Surrogate-model predictions

We ran surrogate r2SCAN+rVV10 on Pm-3m Na3OCl(100) on Fm-3m LiI(100) and found that its work of interfacial separation is 1.1 J/m2.
We ran surrogate r2SCAN+rVV10 on hexagonal AuSn(10-11)/orthorhombic SrSn(010) and found that its work of interfacial separation is 1.49 J/m2.